ML-HSE06 + spin-orbit coupling gives Ge0.9375Sn0.0625/Si0.875Ge0.0625Sn0.0625 on Zn0.375Cd0.625Se(001) (remark: this method failed a lab check) a valence-band offset (Ge0.9375Sn0.0625 minus Si0.875Ge0.0625Sn0.0625) of 0.4 eV.